{"formula": "monoclinic Sc₃ZrN₃", "sg": "Cm", "xc": "ML-r2SCAN meta-GGA", "plasma frequency [eV]": 2.96}